* Tl<sub>2</sub>Fe<sub>2</sub>Cl<sub>3</sub>F<sub>9</sub> (P2<sub>1</sub>/c, monoclinic): ML-r2SCAN+U hole mass 5.0 m_e
* Mg2InGaO5 (P63/mmc), carriers: holes: ML-HSE06 with spin-orbit coupling where it matters, averaged at 300 K, over all directions mean hole mass in HSE06 2.91 mₑ
* Bi<sub>2</sub>Ga<sub>4</sub>Te<sub>9</sub> (P2<sub>1</sub>/m, monoclinic): an ML model of a calculation of effective masses (r2SCAN on HSE06+D3's structure, without spin-orbit coupling) mean hole mass 0.67 mₑ
* HfNH (R-3m): ML-HSE06 with spin-orbit coupling where it matters, averaged at 300 K, over all directions mean hole mass in HSE06 0.46 mₑ
* K<sub>2</sub>Be<sub>2</sub>AsP (Cm, monoclinic): ML-r2SCAN+rVV10 hole mass 0.58 m_e
* Na10Hf2Zr3S15 (C2/m): ML-HSE06 hole mass 1.10 m_e
* C<sub>15</sub>H<sub>15</sub>ClN<sub>2</sub>O<sub>4</sub> (Cc, monoclinic): ML-r2SCAN+rVV10 hole mass 11.7 m_e
* CsNaGa<sub>2</sub>As<sub>2</sub>O<sub>7</sub> (Pna2<sub>1</sub>, orthorhombic): ML-r2SCAN hole mass 8.1 m_e
* NiTeO<sub>4</sub> (P2<sub>1</sub>/m, monoclinic): ML-r2SCAN+rVV10 hole mass 4.4 m_e
* BaSnWO6 (P-31c): ML-r2SCAN hole mass 3.02 m_e
* CsRbEu<sub>2</sub>Sb<sub>2</sub> (P4mm, tetragonal): ML-r2SCAN+rVV10 hole mass 40 m_e
* MgMn<sub>4</sub>O<sub>8</sub> (Imm2, orthorhombic): ML-r2SCAN+U hole mass 2.62 m_e
* K<sub>3</sub>TlCl<sub>6</sub> (P2<sub>1</sub>/c, monoclinic): ML-r2SCAN+rVV10 hole mass 11.5 m_e
* CsK7Ga4I12 (C2/m): ML-r2SCAN+rVV10 hole mass 4.7 m_e
* Si<sub>32</sub>H<sub>28</sub>Cl<sub>2</sub>CuN<sub>4</sub>O<sub>2</sub> (P-1, triclinic): ML-r2SCAN+rVV10 hole mass 4.0 m_e
* perovskite DyVO<sub>3</sub>: ML-r2SCAN hole mass 6.6 m_e
* ZrSnSe<sub>2</sub>O<sub>2</sub> (I-42d, tetragonal): an ML model of a calculation of effective masses (r2SCAN on HSE06+D3's structure, without spin-orbit coupling) mean hole mass 0.76 mₑ
* Be<sub>2</sub>Ga<sub>2</sub>O<sub>5</sub> (Ima2, orthorhombic): ML-r2SCAN hole mass 1.83 m_e
* CaSiF6 (R-3): ML-r2SCAN hole mass 15.0 m_e
* CoTiTaO<sub>6</sub> (P4<sub>2</sub>nm, tetragonal): ML-r2SCAN+U hole mass 3.3 m_e
* CuHg<sub>2</sub>BS<sub>4</sub> (I-4, tetragonal): ML-r2SCAN, averaged at 300 K, over all directions mean hole mass 1.01 mₑ
* SrErAgS<sub>6</sub> (P6<sub>3</sub>/mmc, hexagonal): ML-r2SCAN hole mass 1.11 m_e
* Ba<sub>2</sub>MnCuB<sub>2</sub>O<sub>8</sub> (C2/m, monoclinic): ML-r2SCAN+U hole mass 3.23 m_e
* Mn<sub>5</sub>N<sub>6</sub>TeO<sub>24</sub> (R3, rhombohedral): ML-r2SCAN+U hole mass 9.2 m_e
* SrGeTe<sub>2</sub> (P4/mmm, tetragonal): ML-r2SCAN+rVV10 hole mass 0.162 m_e
* Hf<sub>2</sub>H<sub>6</sub>N<sub>4</sub>O<sub>4</sub>PRb (Fdd2, orthorhombic): ML-r2SCAN+rVV10 hole mass 3.8 m_e
* P8H12I2 (C2/c): ML-r2SCAN+rVV10 hole mass 2.01 m_e
* NaMg2V3O10 (P-1): ML-HSE06 with spin-orbit coupling where it matters, averaged at 300 K, over all directions mean hole mass in HSE06 8.3 mₑ
* Sr<sub>3</sub>FeNiO<sub>2</sub>F<sub>7</sub> (I4/mmm, tetragonal): ML-r2SCAN hole mass 1.31 m_e
* Tl2HgBr8 (C2/m): ML-r2SCAN+rVV10 hole mass 2.02 m_e
* NaCu3Mo2F18 (Pccn): ML-r2SCAN hole mass 10.1 m_e
* C<sub>8</sub>H<sub>12</sub>N<sub>6</sub>NiO<sub>2</sub>S<sub>2</sub> (P2<sub>1</sub>/c, monoclinic): ML-r2SCAN+rVV10 hole mass 6.6 m_e